Neural-network predictions

| Crystal | Symmetry | Case | Method | Remark | Result |
|---|---|---|---|---|---|
| cubic Ca10 O26 P6 Pb1 | No. 212 | - | ML-DFT-r2SCAN | - | estimated electronic band gap 4.61 eV |
| Fm-3m LaS(100) on P-31m PbSb2O6(10-11), fit 2 | - | - | ML-r2SCAN+rVV10 | this method failed a lab check | work of separation 2.52 J/m² |
| tetragonal Au2 Ca1 F12 | No. 115 | - | ML-r2SCAN+rVV10 | - | formation energy -1.67 eV/atom |
| orthorhombic Ba(OH)2·H2O | No. 26 | - | ML-r2SCAN and r2SCAN+rVV10 | - | static εr 8.4 |
| Mg4Sb2O | I4/mmm | Mg and Sb on each other's sites, charge: 0 | ML-r2SCAN+rVV10 | - | energy cost of swapping two nearby atoms 5.49 eV |
| Zr3TiGe3CSe | P21/c | Zr migration by the interstitial mechanism, path: the easiest | ML-r2SCAN on a learned potential's paths | - | diffusion energy barrier 1.31 eV |
| amorphous Si–Al–B–O (29.4 at.% Si, 2.4 at.% Al, 2.4 at.% B and 65.9 at.% O) | - | - | ML-r2SCAN+rVV10 | a learned potential made the glass | Young's modulus 65 GPa |
| monoclinic GeH18C12N5 | No. 12 | - | ML-r2SCAN+rVV10 | - | formation energy -0.03 eV/atom |
| orthorhombic Ca2 S4 Sn1 | No. 65 | temperature: 300 | ML-DFT-r2SCAN | - | directionally averaged lattice thermal conductivity κl at room temperature for a monoisotopic composition (Peierls–Boltzmann equation, r2SCAN) 6.4 W/m-K |
| tetragonal As2 Cd1 | No. 98 | Sn substituting for As, in the growth environment that most promotes this defect | ML-r2SCAN+rVV10 with HSE06 band edges | further charges may be stable | defect formation energy at mid-gap 1.32 eV |
| orthorhombic ordered AgSn0.5Ge0.5S2(0 1 0) surface | No. 31 | from the bulk band edges | ML-DFT-r2SCAN | - | ionization energy 5.66 eV |
| crystalline TaVN2–Al2O3 interface, interfacial oxygen 7 nm⁻² | - | - | ML-DFT-r2SCAN | a learned potential made the glass | unrelaxed Wad 3.32 J/m² |